ML-r2SCAN gives the (102) face of As2CrNi in Pnnm a surface energy of 1.1 J/m².
ML-r2SCAN predicts that the (001) face of Al2CoP3 in P-4m2 has a surface energy of 1.1 J/m².
ML-r2SCAN+rVV10 predicts that the (100) surface of Hf4RhCu3 in Pmmm has a surface energy of 2.2 J/m².
ML-r2SCAN predicts that the (103) face of BaBr16Li6Sr3Tl2 in P4/mmm has a surface energy of 0.2 J/m².